Estimated by a model fitted to DFT

| crystal | symmetry | system | method | binding energy (positive if they attract) (between neutral defects) [eV] |
|---|---|---|---|---|
| 4H-SiC | P63mc | C on Si's site next to Sb on Si's site | estimated HSE06 | 0.17 |